Output of a DFT surrogate

compound	symmetry	functional	G-modulus [GPa]
monoclinic Al1 As8 Ni8 Zr7	Pm, No. 6	ML-r2SCAN	74
rhombohedral Ag1 Cu2 O6 Sb1	R3, No. 146	ML-r2SCAN	60
tetragonal Ir5 Nb4 Zr1	P4/mmm, No. 123	ML-r2SCAN	99
rhombohedral Co2 O7 Te1 Zr1	R3, No. 146	ML-r²SCAN+U+rVV10	38.6